Machine-learning estimates, not calculations

## Cu<sub>3</sub>Sn(100) (Pmmn)/Cu<sub>3</sub>Au(111) (Pm-3m) interface
estimated r2SCAN+rVV10 results
work of separation: 2.6 J/m²

## SiO<sub>2</sub>(101) (P4<sub>1</sub>2<sub>1</sub>2)/GaAsO<sub>4</sub>(0001) (P3<sub>1</sub>21) interface
estimated r2SCAN+rVV10 results
work of separation: 2.6 J/m²

## Pt<sub>2</sub>Ge(10-10) (P-62m)/Nb<sub>3</sub>Si<sub>2</sub>(100) (P4/mbm) interface
estimated r2SCAN+rVV10 results
work of separation: 4.8 J/m²

## LaMg(110) (Pm-3m)/La(0001) (P6<sub>3</sub>/mmc) interface
estimated r2SCAN+rVV10 results
work of separation: 1.7 J/m²

## Im-3m Na(110) on F-43m BAs(111)B
estimated r2SCAN+rVV10 results
remark: this method failed a lab check: work of separation
work of separation: 1.7 J/m²

## R-3c CaCO3(10-11) on P21 HfZrO4(102) [ferroelectric hafnia (210)]
estimated r2SCAN+rVV10 results
work of separation: 1.3 J/m²

## Cmcm ZrSi2(021) on Fm-3m NbN(100)
estimated r2SCAN+rVV10 results
work of separation: 1.9 J/m²

## FePt(101) (P4/mmm)/LaH<sub>2</sub>(111) (Fm-3m) interface
estimated r2SCAN+rVV10 results
work of separation: 2.6 J/m²

## Zr(10-10) (P6<sub>3</sub>/mmc)/Lu(0001) (P6<sub>3</sub>/mmc) interface
estimated r2SCAN+rVV10 results
work of separation: 3.1 J/m²

## BiTi<sub>8</sub>O<sub>7</sub>(010) (Cmmm)/Sr<sub>2</sub>NI(10-14) (R-3m) interface
estimated r2SCAN+rVV10 results
remark: this method failed a lab check: work of separation
work of separation: 0.7 J/m²

## Sr(10-10) (P6<sub>3</sub>/mmc)/Cr(110) (Im-3m) interface
estimated r2SCAN+rVV10 results
work of separation: 1.9 J/m²

## Ag<sub>2</sub>F(10-10) (P-3m1)/Cu(100) (Fm-3m) interface
estimated r2SCAN+rVV10 results
work of separation: 2 J/m²

## TiRe(111) (Pm-3m)/WSi<sub>2</sub>(001) (I4/mmm) interface
estimated r2SCAN+rVV10 results
work of separation: 5.6 J/m²

## Cu(001) bonded to fluorite-type ThO<sub>2</sub>(110)
estimated r2SCAN+rVV10 results
remark: this method failed a lab check: a work of adhesion's change between two substrates
work of separation: 1 J/m²

## Pt(111) bonded to aluminium diboride-type YB<sub>2</sub>(10−11)
estimated r2SCAN+rVV10 results
remark: this method has passed no lab check, and failed one on pairs that react
work of separation: 4.1 J/m²

## ZrB<sub>2</sub>(10-11) (P6/mmm)/TaP(001) (I4<sub>1</sub>md) interface
estimated r2SCAN+rVV10 results
work of separation: 4.4 J/m²

## Co<sub>2</sub>AlSi<sub>2</sub>(01-11) (P-3m1)/ZrSi(001) (Cmcm) interface
estimated r2SCAN+rVV10 results
work of separation: 2.7 J/m²

## SrSnO<sub>3</sub>(001) (Pnma)/Li<sub>2</sub>S(110) (Fm-3m) interface
estimated r2SCAN+rVV10 results
work of separation: 1.4 J/m²

## Mo<sub>2</sub>C(101) (Pbcn)/TiSe<sub>2</sub>(0001) (P-3m1) interface
estimated r2SCAN+rVV10 results
work of separation: 2 J/m²

## Ni(001) bonded to scheelite-type BaWO<sub>4</sub>(001)
estimated r2SCAN+rVV10 results
remark: this method failed a lab check: a work of adhesion's change between two substrates
work of separation: 1 J/m²

## YSe(100) (Fm-3m)/La<sub>2</sub>Pd<sub>2</sub>O<sub>5</sub>(100) (P4<sub>2</sub>/m) interface
estimated r2SCAN+rVV10 results
remark: this method failed a lab check: work of separation
work of separation: 1.3 J/m²

## BaTiF<sub>6</sub>(01-12) (R-3m)/RbI(100) (Fm-3m) interface
estimated r2SCAN+rVV10 results
work of separation: 0.3 J/m²

## Ru(0001) bonded to rutile-type ZnF<sub>2</sub>(110)
estimated r2SCAN+rVV10 results
remark: this method failed a lab check: a work of adhesion's change between two substrates
work of separation: 0.9 J/m²

## CoPt(100) (P4/mmm)/Al(110) (Fm-3m) interface
estimated r2SCAN+rVV10 results
work of separation: 4.6 J/m²